1. LaBi3O6 [R3]: ML-r²SCANh high-frequency dielectric constant 5.27
2. Bi10O12(SO4)3 [C2]: ML-r2SCAN high-frequency dielectric constant 4.58
3. La(OH)2Cl [C2/c]: ML-HSE06 high-frequency dielectric constant 3.20
4. CaSn(PO4)2 [C2/m]: ML-r2SCAN clamped-ion permittivity ε_∞ computed with the r2SCAN functional 2.85
5. Cs5Al3O6 [I-42d]: ML-HSE06 high-frequency dielectric constant 3.17
6. PbTl3AsO8 [P6_3]: ML-HSE06 high-frequency dielectric constant 4.68
7. KOCl3 [P-1]: ML-HSE06 high-frequency dielectric constant 2.84
8. Na2NiO2 [Cmc2_1]: ML-HSE06 high-frequency dielectric constant 3.43
9. AlSbV2O8 [P-1]: ML-HSE06, on the structure from r²SCAN+U high-frequency dielectric constant 4.79
10. Na4CaCrCd2O12 [I41/amd]: ML-r²SCANh high-frequency dielectric constant 3.29
11. La3TaO7 [Cmcm]: ML-HSE06 high-frequency dielectric constant 4.19
12. K2ZnBr4 [P2_1/c]: ML-HSE06 high-frequency dielectric constant 2.79
13. Ca11Al8Ga3Sb19 [P3]: ML-r2SCAN clamped-ion permittivity ε_∞ computed with the r2SCAN functional 12.0
14. NaH3F4 [R-3c]: ML-HSE06 high-frequency dielectric constant 1.86
15. InTaO3 [R3m]: ML-r²SCANh high-frequency dielectric constant 6.67
16. Li12Fe3CoN8 [I-42d]: ML-r2SCAN high-frequency dielectric constant 6.71
17. Cr4SiS8 [F-43m]: ML-r²SCAN and HSE06 high-frequency dielectric constant 7.83
18. TiTlFe2Ni2O10 [Imm2]: ML-HSE06 high-frequency dielectric constant 7.71
19. LiMgScH6 [P321]: ML-HSE06 high-frequency dielectric constant 4.33
20. AlZrTaO6 [P4_2nm]: ML-HSE06 high-frequency dielectric constant 4.24
21. YMnO4 [Cm]: ML-HSE06, on the structure from r²SCAN high-frequency dielectric constant 4.29
22. LaRhO3 [Cmcm]: ML-HSE06 high-frequency dielectric constant 6.16
23. SrTi2Ag2O3F6 [P1]: ML-r2SCAN high-frequency dielectric constant 3.79
24. Cs2Rb3KTa2O8 [R3]: ML-r2SCAN high-frequency dielectric constant 2.61
25. Ba4Sr2Ga6PtSeO19 [P-1]: ML-HSE06 high-frequency dielectric constant 3.39
26. Zn7Hf(BO3)6 [R-3]: ML-r2SCAN high-frequency dielectric constant 3.37
27. CsTm(SeO3)Cl2 [P2_1/c]: ML-r²SCANh high-frequency dielectric constant 2.70
28. Pb4CdF10 [R-3m]: ML-r2SCAN high-frequency dielectric constant 3.16
29. AgInSnSe4 [I-4]: ML-r²SCAN and r²SCAN+rVV10 high-frequency dielectric constant 7.62
30. Ca4UON4 [P1]: ML-r2SCAN high-frequency dielectric constant 5.85
31. Ag2(NO3)Cl [Pnma]: ML-HSE06 high-frequency dielectric constant 3.43
32. Sr4Mg2CdH4O9 [P-1]: ML-r2SCAN clamped-ion permittivity ε_∞ computed with the r2SCAN functional 3.25